Learned estimates of DFT results (not simulated directly):

Cs2HfO3 [Pnma, no. 62]
functional: ML-HSE06
predicted bandgap: 5.01 eV

IrN2Cl4 [P-1]
functional: ML-HSE06
predicted bandgap: 0.92 eV

HfMnBiAsS6 [P21/c, no. 14]
functional: ML-HSE06
predicted bandgap: 1.64 eV

MgGeS2 [P-3m1, no. 164]
functional: ML-HSE06+D3
predicted bandgap: 1.39 eV